Estimates for ideal, clean interfaces

1. cubic Ir(111) covered by WC-type MoP(10$\bar{1}$0): surrogate r2SCAN+rVV10 work of separation 4.25 J/m2
2. orthorhombic MoO$_3$(100) covered by hexagonal MnAs(10$\bar{1}$0): surrogate r2SCAN+rVV10 (remark: this method failed a lab check: work of separation) work of separation 1.06 J/m2
3. rhombohedral RbErO$_2$(0001) covered by cubic ZrO$_2$(111): surrogate r2SCAN+rVV10 work of separation 0.29 J/m2
4. LaInO$_3$(001)–Mg(0001) interface: surrogate r2SCAN+rVV10 (remark: this method failed a lab check: a work of adhesion's change between two substrates) work of separation 2.17 J/m2
5. AlN(10$\bar{1}$0)–Ba(110) interface: surrogate r2SCAN+rVV10 (remark: this method failed its lab check) work of separation 1.58 J/m2
6. α-Li$_3$N(10$\bar{1}$0) covered by orthorhombic MoO$_3$(100): surrogate r2SCAN+rVV10 work of separation 1.53 J/m2
7. hexagonal Zr$_5$Al$_3$C(0001) covered by fcc Al(111): surrogate r2SCAN+rVV10 work of separation 2.89 J/m2
8. bcc W(111) covered by antifluorite Ir$_2$P(100): surrogate r2SCAN+rVV10 work of separation 5.94 J/m2
9. PbFCl-type LaSF(001) covered by bcc Cr(110): surrogate r2SCAN+rVV10 (remark: this method failed a lab check: work of separation) work of separation 1.74 J/m2
10. cubic CdF$_2$(110) covered by perovskite YScO$_3$(100): surrogate r2SCAN+rVV10 work of separation 1.69 J/m2
11. cubic KZnF$_3$(110) covered by orthorhombic Sr$_2$Nb$_2$O$_7$(010): surrogate r2SCAN+rVV10 work of separation 0.81 J/m2
12. hexagonal Ho(10$\bar{1}$0) covered by CsCl-type YbIn(111): surrogate r2SCAN+rVV10 work of separation 2.52 J/m2
13. TiSi2-type RuAl$_2$(001) covered by hexagonal NbSe$_2$(0001): surrogate r2SCAN+rVV10 (remark: this method failed a lab check: work of separation) work of separation 1.28 J/m2
14. cubic InP(111)B covered by rhombohedral Sb(0001): surrogate r2SCAN+rVV10 (remark: this method failed a lab check: work of separation) work of separation 0.43 J/m2
15. orthorhombic Bi$_2$O$_2$S(011) covered by ε-GaSe(0001): surrogate r2SCAN+rVV10 work of separation 0.29 J/m2
16. trigonal MgI$_2$(0001) covered by hexagonal Ti$_2$AlC(0001): surrogate r2SCAN+rVV10 (remark: this method failed a lab check: work of separation) work of separation 0.52 J/m2